Approximate values: calculated results with some random noise added.

The approximate hybrid DFT (HSE06) number for the binding energy of the complex (positive if bound) for neutral defects of a C–Cu defect pair (C(O)–Cu(i)) in corundum (aluminium oxide) (remark: a level of C_O–Cu_i may be missing) is 5.9 eV.
Here the binding energy of the complex (positive if bound) for neutral defects for a N–N defect pair (N(O)–N(O)) in ferroelectric orthorhombic hafnium dioxide is given by approximate hybrid DFT (HSE06) as about 1.32 eV.
As for a C–Mg defect pair (C(O)–Mg(Hf)) in ordered Hf0.5Zr0.5O2 (Pc, compositionally ordered alloy) (remark: the host may rearrange around Mg_Hf(0)), the binding energy of the complex (positive if bound) for neutral defects with approximate hybrid DFT (HSE06) comes out at about 5.7 eV.
For an In–Ni defect pair (In(Si)–Ni(i)) in diamond cubic elemental silicon (Fd-3m), approximate hybrid DFT (HSE06) gives the binding energy of the complex (positive if bound) for neutral defects as 0.74 eV.
The approximate hybrid DFT (HSE06) functional places the binding energy of the complex (positive if bound) for neutral defects for a N–Nb defect pair (N(S)–Nb(Mo)) in molybdenite (molybdenum(IV) sulfide) (P63/mmc) at -0.2 eV.
Within approximate hybrid DFT (HSE06), the binding energy of the complex (positive if bound) for neutral defects for a B–vacancy defect pair (B(Si)–Va(C)) in 4H-carborundum comes to 3.52 eV.
For the binding energy of the complex (positive if bound) for neutral defects for an In–In defect pair (In(Zn)–In(Zn)) in wurtzite zinc(II) oxide, the approximate hybrid DFT (HSE06) value is about -0.05 eV.
Modelling N on O's site next to a vacancy of O in MgO (Fm-3m) with approximate hybrid DFT (HSE06), one finds that the binding energy of the complex (positive if bound) for neutral defects is about 2.19 eV.
According to approximate hybrid DFT (HSE06), the binding energy of the complex (positive if bound) for neutral defects for a C–H defect pair (C(As)–H(i)) in CuAu-type In0.5Ga0.5As (compositionally ordered alloy) equals 2.3 eV.
Applied to a Ta–vacancy defect pair (Ta(Mo)–Va(Mo)) in 2H-molybdenum(IV) sulfide, approximate hybrid DFT (HSE06) gives the binding energy of the complex (positive if bound) for neutral defects as about 0.3 eV.
Based on approximate hybrid DFT (HSE06), the binding energy of the complex (positive if bound) for neutral defects for a Hf–vacancy defect pair (Hf(Al)–Va(O)) in alpha-aluminium oxide is estimated at 1.91 eV.
For C on N's site next to Si on Ga's site in wurtzite GaN (P63mc), the binding energy of the complex (positive if bound) for neutral defects at the approximate hybrid DFT (HSE06) level of theory is about 2.60 eV.
In the case of B on Si's site next to O on C's site in 4H-SiC (P63mc), the binding energy of the complex (positive if bound) for neutral defects from approximate hybrid DFT (HSE06) is about 3.81 eV.
The value we adopt for the approximate hybrid DFT (HSE06) binding energy of the complex (positive if bound) for neutral defects of a vacancy–H defect pair (Va(W)–H(i)) in 2H-tungsten(IV) selenide (P63/mmc) is about 1.60 eV.
